Properties predicted by machine learning for real and hypothetical materials (not first-principles results)

ML-r2SCAN meta-GGA run on La7PrLu16N24 (C2/c) finished: electronic permittivity by r2SCAN = 9.5
ML-HSE06 hybrid DFT run on strontium telluride(110) slab (Fm-3m), from the bulk band edges finished: ionization potential = 4.91 eV
ML-DFT (PBEsol) run on YZrCu6 (Pmm2) finished: bulk modulus = 123 GPa
ML-r2SCAN meta-GGA run on Si0.61Ga0.21In0.09Zn0.09O1.76 glass (remark: a learned potential made the glass) finished: static dielectric constant = 6.28
ML-r²SCAN+rVV10 run on Ca7Mg3Hg2Sb5As3 (R3m) finished: mean electron effective mass = 0.33 electron masses
ML-r2SCAN meta-GGA run on MoNi7(111) slab (Fm-3m) finished: adsorption energy of H by r2SCAN = -0.83 eV
ML-r2SCAN meta-GGA run on VH2 on SiGe(001) finished: interface energy = 1.22 J/m²
ML-r2SCAN meta-GGA run on AgCuZnRuTe4(012) slab (Pc) finished: ionization potential = 4.91 eV